Within ML-DFT (r2SCAN), the Fe impurity in Ru at T = 750 K is found to have a free energy of grain boundary segregation of -0.28 eV.